Estimated by a model fitted to DFT

## V3B2(100) (P4/mbm)/ZnCN2(100) (I-42d) interface
ML-predicted r2SCAN+rVV10 results
remark: this method failed a lab check: work of separation
separation work: 1.97 J/m2

## Re(0001) on O-ended PdCoO2(0001) (delafossite structure)
ML-predicted r2SCAN+rVV10 results
remark: this method has passed no lab check, and failed one on pairs that react
ideal work of separation (W_sep): 3.86 J/m2

## Pa(110) (I4/mmm)/Zr5Al3C(10-10) (P6_3/mcm) interface
ML-predicted r2SCAN+rVV10 results
separation work: 3 J/m2

## Ti2O(0001) (P-3m1)/AlB2(10-11) (P6/mmm) interface
ML-predicted r2SCAN+rVV10 results
separation work: 4.75 J/m2

## Ni2Si(100) (Pnma)/Zn2PN3(100) (Cmc2_1) interface
ML-predicted r2SCAN+rVV10 results
remark: this method failed a lab check: work of separation
separation work: 1.99 J/m2

## Pnma SnSe(100) on R-3m Ca2PI(10-14)
ML-predicted r2SCAN+rVV10 results
separation work: 0.67 J/m2

## Re(0001)–Ga2O3(100) (β-gallia type) interface
ML-predicted r2SCAN+rVV10 results
remark: this method failed a lab check: a work of adhesion's change between two substrates
ideal work of separation (W_sep): 1.1 J/m2

## Pmmn Ag3Sn(100) on Pnma CaH2(011)
ML-predicted r2SCAN+rVV10 results
remark: this method failed a lab check: work of separation
separation work: 0.84 J/m2

## ZnSe(100) (F-43m)/InGaN2(100) (Pmc2_1) [wurtzite (11-20)] interface
ML-predicted r2SCAN+rVV10 results
separation work: 1.61 J/m2

## LaS(100) (Fm-3m)/FePd(101) (P4/mmm) interface
ML-predicted r2SCAN+rVV10 results
separation work: 1.97 J/m2

## YGe(001) (Cmcm)/La4O4Se3(100) (Amm2) interface
ML-predicted r2SCAN+rVV10 results
remark: this method failed a lab check: work of separation
separation work: 1.15 J/m2

## Fm-3m NaF(100) on Fm-3m KH(110)
ML-predicted r2SCAN+rVV10 results
separation work: 0.32 J/m2